# Estimates from a network trained on simulations for known or invented materials

Al0.1875Ga0.8125As0.3125Sb0.6875/Al0.4375In0.5625As heterojunction, strained to AlAs0.375Sb0.625 (001) / ML-HSE06 + SOC (remark: this method failed a lab check) / conduction band step from Al0.1875Ga0.8125As0.3125Sb0.6875 to In0.5625Al0.4375As: -0.27 eV
amorphous Al54Hf25Si21 oxynitride with 39% N / ML-r2SCAN+rVV10 (remark: a learned potential made the glass) / mass density (ρ): 5.10 g/cc
LuBiS3 homobilayer / ML-r2SCAN+rVV10 (remark: this method failed a lab check) / energy per unit area required to separate the layers: 0.298 J/m2
ScPd2Au8 (C2/m) / ML-DFT-r2SCAN / formation enthalpy: -0.30 eV per atom